Machine-learning estimates, not calculations

Ti (101̄0) on a CoSi (110) substrate by surrogate r2SCAN+rVV10 => ideal work of separation (W_sep) 4.4 J m⁻²
P63/mmc Tm(0001) on R-3m BaTiF6(11-20) by surrogate r2SCAN+rVV10 (remark: this method failed a lab check: work of separation) => ideal work of separation (W_sep) 2.35 J m⁻²